Approximate values from a learned model for possibly hypothetical materials

At the ML-r2SCAN+rVV10 with HSE06 band edges level, a vacancy on the selenium sublattice (V$_{Se}$) in Ag$_{2}$HgSe$_{3}$SnTe [Cm] (optimal growth conditions for forming the defect) (remark: further charges may be stable) shows a defect formation energy E^f for a mid-gap Fermi level of 1.20 eV.
According to ML-r2SCAN with HSE06 band edges, a vacancy on the tungsten sublattice (V$_{W}$) in ordered W$_{0.5}$Mo$_{0.5}$O$_{3}$ [R3m] (optimal growth conditions for forming the defect) (remark: further charges may be stable) has a defect formation energy E^f for a mid-gap Fermi level of 7.07 eV.
According to ML-r2SCAN+rVV10 with HSE06 band edges, interstitial H in Cu2CdGeTeSe3 [Cm] (in the growth that favours it most) (remark: further charges may be stable) has a defect formation energy E^f for a mid-gap Fermi level of 1.61 eV.
According to an ML model of the study of a defect (r2SCAN+rVV10, against HSE06's band edges), a chromium-on-gallium substitution (Cr$_{Ga}$) in gallium selenide [Cc] (remark: further charges may be stable) has a mid-gap defect formation energy in the most favourable chemical-potential limit of 1.44 eV.
At the ML-r2SCAN+rVV10 with HSE06 band edges level, an aluminum-on-silicon substitution (Al$_{Si}$) in ordered SiSe$_{0.5}$S$_{1.5}$ [Cm] (optimal growth conditions for forming the defect) (remark: further charges may be stable) shows a defect formation energy E^f for a mid-gap Fermi level of 0.34 eV.
At the ML-r2SCAN+rVV10 with HSE06 band edges level, a sulfur interstitial (S$_{i}$) in Ni$_{3}$S$_{8}$Zr$_{4}$ [P3m1] (optimal growth conditions for forming the defect) (remark: further charges may be stable) shows a defect formation energy E^f for a mid-gap Fermi level of 2.05 eV.
According to ML-r2SCAN with HSE06 band edges, an aluminum-on-zinc substitution (Al$_{Zn}$) in zinc indate [Fd-3m] (optimal growth conditions for forming the defect) (remark: further charges may be stable) has a defect formation energy E^f for a mid-gap Fermi level of -0.95 eV.
At the ML-r2SCAN+rVV10 with HSE06 band edges level, Cl on S's site in Pd3P2S8 [P-3m1] (in the growth that favours it most) (remark: further charges may be stable) shows a defect formation energy E^f for a mid-gap Fermi level of 0.85 eV.
At the ML-r2SCAN+rVV10 with HSE06 band edges level, P on S's site in AsS2 [P21] (in the growth that favours it most) (remark: further charges may be stable) shows a defect formation energy E^f for a mid-gap Fermi level of 1.50 eV.
According to ML-r2SCAN with HSE06 band edges, a phosphorus-on-sulfur substitution (P$_{S}$) in CsRbS$_{2}$SiTe [C2/m] (optimal growth conditions for forming the defect) (remark: further charges may be stable) has a defect formation energy E^f for a mid-gap Fermi level of 1.06 eV.
According to ML-r2SCAN+rVV10 with HSE06 band edges, Cu on P's site in Ba3SnP3 [P21/c] (in the growth that favours it most) (remark: further charges may be stable) has a defect formation energy E^f for a mid-gap Fermi level of 1.54 eV.
At the ML model of the study of a defect (r2SCAN, against HSE06's band edges) level, a tantalum-on-carbon substitution (Ta$_{C}$) in MgH$_{2}$C$_{4}$O$_{4}$ [P2$_{1}$/m] (remark: further charges may be stable) shows a mid-gap defect formation energy in the most favourable chemical-potential limit of 4.60 eV.
According to ML-r2SCAN with HSE06 band edges, a niobium-on-tungsten substitution (Nb$_{W}$) in O$_{6}$Sc$_{2}$W [P4$_{2}$/mnm] (optimal growth conditions for forming the defect) (remark: further charges may be stable) has a defect formation energy E^f for a mid-gap Fermi level of 0.67 eV.
At the ML-r2SCAN+rVV10 with HSE06 band edges level, a nitrogen-on-germanium substitution (N$_{Ge}$) in Ge$_{3}$Se$_{2}$Te [P3m1] (optimal growth conditions for forming the defect) (remark: further charges may be stable) shows a defect formation energy E^f for a mid-gap Fermi level of 2.07 eV.
According to an ML model of the study of a defect (r2SCAN+rVV10, against HSE06's band edges), interstitial hydrogen (H$_{i}$) in As$_{4}$CsSr$_{4}$Y [P2$_{1}$/c] (remark: further charges may be stable) has a mid-gap defect formation energy in the most favourable chemical-potential limit of 0.83 eV.
At the ML-r2SCAN with HSE06 band edges level, the point defect Sc_{Tb} in CuSe7SiTb3 [#173] (in the growth that favours it most) (remark: further charges may be stable) shows a defect formation energy E^f for a mid-gap Fermi level of 0.23 eV.